Ga$_{0.58}$In$_{0.36}$Zn$_{0.06}$O$_{1.47}$ glass was studied in ML-r²SCAN+rVV10 (remark: a learned potential made the glass), where its ΔE$_{f}$ equals -1.90 eV atom⁻¹.
Within ML-r²SCAN+rVV10, In$_{22}$Sb$_{7}$Se$_{46}$Te$_{25}$ glass (remark: a learned potential made the glass) is found to have a ΔE$_{f}$ of -0.29 eV atom⁻¹.
As$_{19}$Se$_{31}$Si$_{5}$Te$_{45}$ glass was studied in ML-r²SCAN+rVV10 (remark: a learned potential made the glass), where its ΔE$_{f}$ equals 0.01 eV atom⁻¹.
Within ML-r²SCAN+rVV10, amorphous Ge56Ga20S24 (remark: a learned potential made the glass) is found to have a ΔE$_{f}$ of -0.12 eV atom⁻¹.
Within ML-r²SCAN+rVV10, Hf$_{0.56}$Ti$_{0.39}$Si$_{0.05}$O$_{2}$ glass (remark: a learned potential made the glass) is found to have a ΔE$_{f}$ of -3.53 eV atom⁻¹.
Within ML-r²SCAN+rVV10, HfTaO$_{x}$N$_{y}$ glass (Hf:Ta = 77:23, O:N = 50:50) (remark: a learned potential made the glass) is found to have a ΔE$_{f}$ of -2.56 eV atom⁻¹.
Within ML-r²SCAN+rVV10, Si$_{0.85}$Ge$_{0.09}$Ca$_{0.06}$O$_{1.94}$ glass (remark: a learned potential made the glass) is found to have a ΔE$_{f}$ of -2.88 eV atom⁻¹.
Within ML-r²SCAN+rVV10, Hf$_{0.68}$Y$_{0.25}$Zn$_{0.07}$O$_{1.805}$ glass (remark: a learned potential made the glass) is found to have a ΔE$_{f}$ of -3.68 eV atom⁻¹.
Within ML-r²SCAN+rVV10, Si–N–H glass (33 at.% Si, 43 at.% N and 24 at.% H, 2.027 g/cc) (remark: a learned potential made the glass) is found to have a ΔE$_{f}$ of -0.78 eV atom⁻¹.
Within ML-r²SCAN+rVV10, Hf$_{0.71}$B$_{0.29}$O$_{1.855}$ glass (remark: a learned potential made the glass) is found to have a ΔE$_{f}$ of -3.42 eV atom⁻¹.
Within ML-r²SCAN+rVV10, B$_{0.58}$Pb$_{0.23}$Zr$_{0.19}$O$_{1.48}$ glass (remark: a learned potential made the glass) is found to have a ΔE$_{f}$ of -2.57 eV atom⁻¹.
Within ML-r2SCAN, Cu$_{5}$N$_{38}$Pd$_{24}$Zr$_{33}$ glass (remark: a learned potential made the glass) is found to have a ΔE$_{f}$ of -1.03 eV atom⁻¹.
amorphous Hf67Al33 oxynitride with 50% N was studied in ML-r²SCAN+rVV10 (remark: a learned potential made the glass), where its ΔE$_{f}$ equals -2.54 eV atom⁻¹.
amorphous Ba90Zr6La4 oxide was studied in ML-r²SCAN+rVV10 (remark: a learned potential made the glass), where its ΔE$_{f}$ equals -2.90 eV atom⁻¹.
BAlSiO$_{x}$N$_{y}$ glass (B:Al:Si = 71:24:5, O:N = 83:17) was studied in ML-r²SCAN+rVV10 (remark: a learned potential made the glass), where its ΔE$_{f}$ equals -2.37 eV atom⁻¹.
Within ML-r²SCAN+rVV10, amorphous Al79Li11B8Na2 oxide (remark: a learned potential made the glass) is found to have a ΔE$_{f}$ of -3.09 eV atom⁻¹.